Machine-learning estimates, not calculations

Within surrogate r²SCAN+rVV10, Pm-3m AuZn(100) on P63/mmc Mg(10-10) is found to have an interface separation energy of 2.43 J/m^2.